- BaCu2As2 (I4/mmm, #139): ML-r²SCAN electron-phonon resistivity at 300 K 53 μΩ-cm
- Al11V3Cu15Ni4Ru (P2/m, #10): ML-r²SCAN electron-phonon resistivity at 300 K 40.0 μΩ-cm
- fcc As: ML-PBEsol + spin-orbit coupling electron-phonon resistivity at 300 K 7.6 μΩ-cm
- PtAu2 (Immm, #71): ML-GGA-PBEsol electron-phonon resistivity at 300 K 4.40 μΩ-cm
- Ta8SnC4 (C2/m, #12): ML-r²SCAN electron-phonon resistivity at 300 K 62 μΩ-cm
- Ni3Sn (Pm-3m, #221): ML-GGA-PBEsol electron-phonon resistivity at 300 K 32.9 μΩ-cm
- Pt3Sn4 (R-3m, #166): ML-r²SCAN electron-phonon resistivity at 300 K 11.7 μΩ-cm
- Ni3In2Sb (P6/mmm, #191): ML-r²SCAN electron-phonon resistivity at 300 K 10.2 μΩ-cm